{"formula": "Cu3SnTe4", "sg": "Imm2", "xc": "ML-r²SCAN+rVV10", "maximum local moment m_max [μB]": 0.141}
{"formula": "F2Rb4S", "sg": "Cmmm", "xc": "ML-r²SCAN+rVV10", "magnetization M [μ_B/atom]": 0.000}
{"formula": "OS3VY", "sg": "P-1", "xc": "ML-r²SCAN+SOC", "spin-splitting energy ΔE (VB) [meV]": 0.00}
{"formula": "AlNi2Y", "sg": "Pmmn", "xc": "ML-r²SCAN", "spin-orbit-corrected formation energy per atom [eV per atom]": -0.53}
{"formula": "CrMn3Co4", "sg": "Fmmm", "xc": "ML-r²SCAN", "estimated E_gap with SO coupling [eV]": 0.00}
{"formula": "FN8NaSi4Sr4", "sg": "P4nc", "xc": "ML-r²SCAN", "effective mass of the electron polaron [m_0]": 0.77}
{"formula": "Pr21Si8C12In7", "sg": "Fm-3m", "xc": "ML-r²SCAN", "volume-normalized absorption cross section of a small nanosphere in water (700–1350 nm) [μm²/μm³]": 5.55}
{"formula": "Cu6S8Se4Sn3Zn3", "sg": "Cm", "case": "Ho substituting for Zn (Ho_Zn)", "xc": "ML-r²SCAN with HSE06 band edges", "remark": "further charges may be stable; 4f levels left out", "(+/0) charge transition level below the CBM [eV]": 0.00}
{"formula": "GaGd2In3", "sg": "Imm2", "xc": "ML-r²SCAN", "density of states at the Fermi level with spin-orbit coupling [per eV per atom]": 0.384}
{"formula": "Mn2O5Sr", "sg": "Cmce", "case": "at a temperature of 300 K", "xc": "ML-r²SCAN", "Λ_median of heat-carrying phonons [nm]": 40}
{"formula": "Eu2CaPt4Ga3", "sg": "P-4m2", "xc": "ML-r²SCAN", "−ε′/ε″ (633 nm)": 0.32}
{"formula": "BiIn2O", "sg": "Cmcm", "xc": "ML-r²SCAN+rVV10", "square root of the mean-square Fermi velocity [×10⁵ m/s]": 8.8}
{"formula": "Ba2GeP4S10", "sg": "P42/mbc", "case": "at 300 K", "xc": "ML-r²SCAN+rVV10", "cutoff frequency for 90% of the phonon heat transport [cm⁻¹]": 66.2}
{"formula": "Au2Ga2Zr", "sg": "C2/m", "xc": "ML-r²SCAN", "cohesive energy of the solid [eV per atom]": 4.10}
{"formula": "F3H6N2Tl", "sg": "Fd-3m", "xc": "ML-r²SCAN+U+rVV10 shifted to the HSE06 gap", "refractive index at 589 nm": 1.59}
{"formula": "Ba5TeSe4", "sg": "Immm", "xc": "ML-HSE", "estimated E_gap with SO coupling [eV]": 2.36}
{"formula": "Cs2F6MoTl", "sg": "Fm-3m", "xc": "ML-r²SCAN+U", "energy distance to the next-lowest conduction band with the same spin orientation [eV]": 0.18}
{"formula": "HfIn3Ti", "sg": "Cmcm", "xc": "ML-r²SCAN", "Poisson's ratio": 0.278}
{"formula": "TiCu3SiGe9", "sg": "P212121", "xc": "ML-r²SCAN", "unscreened intraband plasma energy [eV]": 2.64}
{"formula": "Pd2VGe", "sg": "P4/mmm", "xc": "ML-r²SCAN", "logarithmic derivative of the magnetic moment with respect to volume": 1.27}
{"formula": "Co6MnNi5", "sg": "Cmmm", "xc": "ML-r²SCAN", "maximum phonon gap width Δω_max [cm⁻¹]": 0}
{"formula": "CrIrPdRhF12", "sg": "P-1", "xc": "ML-r²SCAN and HSE06", "ionic dielectric constant ε_ion": 2.02}
{"formula": "Cs2S", "sg": "P63/mmc", "xc": "ML-r²SCAN+rVV10", "m_h (∥ ab) [m_0]": 1.96}
{"formula": "Cr2Na2PuS6", "sg": "C2/m", "case": "at a temperature of 300 K", "xc": "ML-r²SCAN", "lattice component of thermal diffusivity [mm²/s]": 1.90}